Machine-learning estimates, not calculations

Calculations on oxygen substituting for sulfur beside substitutional lithium on the tungsten sublattice in 2H-WS2 [P63/mmc] with ML-predicted HSE06 yield a binding energy with pair and constituents neutral of 0.79 eV.
Calculations on Zr substituting for Ga and the Y-on-Ga substitution on neighbouring sites in In0.5Ga0.5As, with In and Ga in alternate (001) planes (the real alloy is mostly random) with estimated HSE06 yield a neutral-state association energy of 0.01 eV.
With ML-estimated HSE06, we obtain for Mn at an interstitial site and the Nb-on-Zr substitution on neighbouring sites in monoclinic ZrO2 [P21/c] (remark: shallow levels aren't counted) an energy of the +2/+1 transition below the conduction band bottom of 1.97 eV.
Calculations on Si replacing a Zn atom next to a Co atom at an interstitial site in crystalline InGaZnO4, with Ga and Zn ordered in rows with surrogate HSE06 yield a binding energy when E_F lies at mid-gap of -1.15 eV.